# Machine-learning estimates for real and hypothetical materials

[ML-r2SCAN] YScIn₆ in P4/mmm, (100) surface plane: work function φ = 4.0 eV
[ML-r²SCAN+rVV10] P₂Ge₅ in C2/m (remark: without LO-TO splitting): maximum zone-center phonon frequency (no LO-TO splitting) = 387 cm⁻¹
[ML-LDA] Pt₄Mg₇Ge₆ in Im3̄m, (510) surface plane: work function φ = 4.2 eV
[ML-r2SCAN] amorphous Mo-Si-Ta (20 at.% Si and 19 at.% Ta, balance Mo) (remark: a learned potential made the glass; the modulus is about 15% above a fully relaxed glass's): modulus of elasticity = 192 GPa
[ML-HSE06] Si7SbO15F in P1: estimated band gap = 6.0 eV
[ML-r2SCAN] Pr₂PdZn₁₆ in R3m, (213̄1) surface plane: E_surf = 1.3 J m-2
[ML-r²SCAN+rVV10] amorphous Sc-Co-W (6 at.% Co and 4 at.% W, balance Sc, mass density 2.183 g cm⁻³) (remark: a learned potential made the glass): formation energy = 0.2 eV per atom
[ML-r²SCAN+rVV10] amorphous Al-Se-Sb (43 at.% Se and 8 at.% Sb, balance Al) (remark: a learned potential made the glass): dens. = 3.9 g/cm³
[ML-HSE06 on a learned potential's paths] In₂Te₃ in R3̄c, migration of the In vacancy, ion charge: 3, path: the easiest: E_mig = 0.9 eV
[ML-HSE06 + spin-orbit coupling] InₓGa₁₋ₓSb (x = 0.875)/In₀.₀₆₂₅Ga₀.₉₃₇₅As₀.₁₈₇₅Sb₀.₈₁₂₅ heterojunction, coherently strained to (001)-oriented In₀.₁₈₇₅Al₀.₈₁₂₅Sb (remark: this method failed a lab check): barrier height for holes going from the first layer to the second layer = 0.1 eV
[ML-HSE06] Mg₂HgZnSe₄ in I4̄2m, Fe_Mg (remark: further charges may be stable): (0/+1) CTL above the VBM = 0.7 eV
[ML-r2SCAN] Fe30Ni3Ir2Pt5 in I4/mmm: shear modulus of elasticity = 70 GPa